Machine-learning estimates for materials that may not exist

tetragonal LiCdPS4 (I-4, tetragonal) was studied in ML-r2SCAN+rVV10, where its mean lattice thermal conductivity with one isotope of each element at 300 K by the Boltzmann equation in r2SCAN equals 2.73 W/(m K).
the (100) orthorhombic Sc6GeSb4Te3 surface (Pmmm, orthorhombic) was studied in ML-r2SCAN, where its work function equals 4.35 eV.
Within ML-r2SCAN with HSE06 band edges, a Te antisite on the Sb site (TeSb) in orthorhombic RbSbTeO6 (Imma, orthorhombic) (optimal growth conditions for forming the defect) (remark: further charges may be stable) is found to have a formation energy with Fermi level in mid gap of -0.77 eV.
Al incorporated on the Si sublattice (AlSi) in cubic TiSiO4 (F-43m, cubic) was studied in ML-r2SCAN with HSE06 band edges (remark: further charges may be stable), where its transition level above valence band (0/-1) equals 1.79 eV.